This document contains no calculations or measurements, only machine-learned estimates of what each named method would give. Some random noise has been added.

For a Ru interstitial defect adjacent to a Zn interstitial defect in cubic In₂O₃, we find the estimated HSE06 hybrid DFT complex binding energy for neutral defects (energy cost of separating the pair) to be about 0.10 eV.
According to estimated HSE06 hybrid DFT, the binding energy (positive if they attract) (between neutral defects) for a phosphorus–chromium defect pair (P_O–Cr_Hf) in o-hafnium dioxide (Pca2_1) equals 2.6 eV.
As for Cu at an interstitial site next to Nb at an interstitial site in α-stannous oxide (P4/nmm), the binding energy of the complex for neutral pair from neutral constituents (energy cost of separating the pair) with estimated HSE06 hybrid DFT comes out at 0.2 eV.
Turning to interstitial S next to interstitial Zr in wurtzite BeO (P63mc), the estimated HSE06 hybrid DFT binding energy (positive if they attract) (between neutral defects) amounts to about 6.2 eV.
Using estimated HSE06 hybrid DFT, we find that the pairwise binding energy for carbon occupying one S site adjacent to a single W vacancy in WS2 monolayer (remark: all defects neutral) is 0.93 eV.
For Cl_Se-F_Se in 2H-tungsten diselenide, the association energy (isolated defects minus complex) for neutral pair from neutral constituents at the estimated HSE06 hybrid DFT level of theory is 0.5 eV.
Based on estimated HSE06 hybrid DFT, the E_bind for neutral defects (> 0 is attractive) for Ag_Ga-Ge_Ga in wurtzite gallium(III) nitride is estimated at about 2.7 eV.
Note on WSe2 monolayer containing a vacant Se site and an extra zinc atom on the monolayer as nearest neighbours: pair stabilization energy (energy saved by combining two neutral defects into a neutral complex) with estimated HSE06 hybrid DFT is 2.8 eV.
The estimated HSE06 hybrid DFT binding energy (positive means attraction) for neutral pair from neutral constituents for a complex of a B atom occupying an Y lattice site and an Al interstitial (B_Y–Alᵢ) in C-type Y₂O₃ is 3.26 eV.
At the estimated HSE06 hybrid DFT level, the complex binding energy (positive means attraction) for neutral pair from neutral constituents for the cadmium-silver pair (Cd_Ca–Ag_Ca) in calcium difluoride (Fm-3m, cubic) is about 1.0 eV.
We consider a P-on-Mg substitution neighboring a Cl-on-O substitution (P(Mg)–Cl(O)) in MgO, for which the estimated HSE06 hybrid DFT E_bind (neutral pair from neutral constituents, positive if bound) is 0.7 eV.
Our estimated HSE06 hybrid DFT estimate of the binding energy (positive if they attract) (between neutral defects) for Mnᵢ-S_C in 3C-SiC (F4̄3m) is 0.9 eV.
We report the estimated HSE06 hybrid DFT binding energy of the complex (positive means attraction) for neutral defects for N on O's site next to interstitial Na in theta-Al2O3 (C2/m) as 4.6 eV.
For Hf_W–Sc_i in 2H-tungsten(IV) sulfide (#194), the estimated HSE06 hybrid DFT binding energy (positive if they attract) (between neutral defects) is about 1.9 eV.
